Learned estimates of DFT results for real and hypothetical materials

Calculations on a neutral Te vacancy defect in Ge2TeS6 in C2, #5 (Te-rich) with ML-r2SCAN yield a formation energy E_f of 1.5 eV.